Machine-learning estimates, not calculations

According to ML-r2SCAN+rVV10, Fm-3m Cs2PtCl6(111) on P-3m1 CaCd2P2(0001) has a W<sub>sep</sub> of 0.5 J/m2.
According to ML-r2SCAN+rVV10, the CuS<sub>2</sub>(100)/FeAl<sub>3</sub>Si<sub>2</sub>(001) interface has a W<sub>sep</sub> of 3.3 J/m2.
At the ML-r2SCAN+rVV10 level, the Zr<sub>3</sub>Si(100)/PdGa(100) interface shows a W<sub>sep</sub> of 3.05 J/m2.
At the ML-r2SCAN+rVV10 level, I-42d SiO2(100) on I4/mmm Ba2ZrS4(001) shows a W<sub>sep</sub> of 1.7 J/m2.
At the ML-r2SCAN+rVV10 level, the Ir<sub>2</sub>Si(001)/FeSi(110) interface (remark: this method failed a lab check: work of separation) shows a W<sub>sep</sub> of 4.03 J/m2.
According to ML-r2SCAN+rVV10, the Mg(0001)/LaCuO<sub>2</sub>(11-20) interface (remark: this method failed a lab check: work of separation) has a W<sub>sep</sub> of 0.76 J/m2.
According to ML-r2SCAN+rVV10, the TiSi<sub>2</sub>(010) (Fddd)/Ge<sub>2</sub>As<sub>2</sub>Te<sub>5</sub>(0001) interface (remark: this method failed a lab check: work of separation) has a W<sub>sep</sub> of 0.98 J/m2.
At the ML-r2SCAN+rVV10 level, the ScF<sub>3</sub>(110)/Pb<sub>3</sub>O<sub>4</sub>(100) interface shows a W<sub>sep</sub> of 0.8 J/m2.
At the ML-r2SCAN+rVV10 level, C2/c BiVO4(010) on P21/c La2SiO5(100) shows a W<sub>sep</sub> of 1.11 J/m2.
At the ML-r2SCAN+rVV10 level, the CsF(100)/rhombohedral InSe(0001) interface shows a W<sub>sep</sub> of 0.17 J/m2.
According to ML-r2SCAN+rVV10, the Zr<sub>5</sub>Si<sub>3</sub>(10-10)/ScPt(110) interface has a W<sub>sep</sub> of 3.26 J/m2.
According to ML-r2SCAN+rVV10, the Pt<sub>2</sub>Si(101)/TbPO<sub>4</sub>(100) interface (remark: this method failed a lab check: work of separation) has a W<sub>sep</sub> of 0.69 J/m2.
According to ML-r2SCAN+rVV10, the HoTl(100)/TiAl(110) interface has a W<sub>sep</sub> of 2.61 J/m2.
At the ML-r2SCAN+rVV10 level, the NbAu<sub>2</sub>(11-20)/LaAsTe(001) interface (remark: this method failed a lab check: work of separation) shows a W<sub>sep</sub> of 1.94 J/m2.
At the ML-r2SCAN+rVV10 level, the LiPb(01-12)/La<sub>2</sub>O<sub>2</sub>Se(0001) interface (remark: this method failed a lab check: work of separation) shows a W<sub>sep</sub> of 0.8 J/m2.
According to ML-r2SCAN+rVV10, the MoB<sub>2</sub>(10-14)/Pr<sub>2</sub>O<sub>2</sub>S(01-11) interface (remark: this method failed a lab check: work of separation) has a W<sub>sep</sub> of 1.31 J/m2.